# Approximate values from a learned model for possibly hypothetical materials

ZnxMg1−xSe (x = 0.75)/GaAs heterojunction, (001) orientation, at the in-plane lattice constant of GaAs; ML-HSE06 + spin-orbit coupling; estimated second layer's gap: 1.3 eV
Cd2Te4Ti (#227); ML-r2SCAN; r2SCAN gap without the coupling: 0.9 eV
BiK4S8SbY2 (#1); ML-r2SCAN+rVV10 shifted to the HSE06 gap; direct absorption at 589 nm: 0 per μm
B6UO12 (I41/amd); ML-r2SCAN + spin-orbit coupling; valence spin splitting: 0.0 meV
InRhZn2 (#139); ML-r2SCAN; wavelength (dip in reflectance): 613 nm
C8H8F2CoN4 (I4122); ML-r2SCAN+rVV10; electron density of states mass: 13 m_e
As2CsSe3 (#62), P-for-Se substitution (P_Se), in the growth that favours it most; ML-r2SCAN+rVV10 with HSE06 band edges (remark: further charges may be stable); formation energy with Fermi level at valence band top (charge +1): 0.6 eV
Ac4O2SnTe (#10); ML-r2SCAN+rVV10; daylight through a 10 nm film: 49 %
P2Rb2S11Ta2 (#11); ML-r2SCAN+rVV10; gap slope with pressure: -54 meV/GPa
trigonal Si3N4(10-10) on a cubic Li2Se(110) substrate, fit 3; ML-r2SCAN+rVV10; shortest distance across: 1.9 Å
IrSc3Sn2V3 (#189); ML-r2SCAN; interband ε2 (2 eV): 19
Cr2CuTe4 (#12); ML-r2SCAN; elastic constant (C66): 26 GPa
Ge2MgY2 (#127); ML-r2SCAN; longitudinal sound speed: 5.6 km/s
Mo3Se8Sn (#187); ML-r2SCAN+rVV10 shifted to the HSE06 gap; refractive index at 589 nm (across c): 4.7
antifluorite Rh2P(111) on a cubic TiC(100) substrate; ML-r2SCAN+rVV10; shortest distance across: 2.0 Å
Ag3Cu8Ga2La4Mg3 (#99); ML-r2SCAN; elastic constant (C33): 91 GPa